Surrogate-model predictions (not first-principles results)

Calculations on Zr2CSi (P4/mmm) with ML-DFT (r2SCAN) yield an E_ZPE of 54.1 meV atom⁻¹.

With ML-DFT (r2SCAN), we obtain for Ca4MgSn2AsP6 (P1) a clamped-ion polarisability of 51.9 Å³ per formula unit.

Calculations on TiZnSb2 (Amm2) with ML-DFT (r2SCAN) yield a ratio of absorption cross-section to particle volume for a small sphere suspended in water at wavelengths of 400 to 700 nm of 10.9 μm²/μm³.

With ML-DFT (r2SCAN), we obtain for MgSiN2 (I-42d) (300 K) an upper cut-off frequency enclosing 50% of the integrated spectral thermal conductivity κ(ω) of 133 cm⁻¹.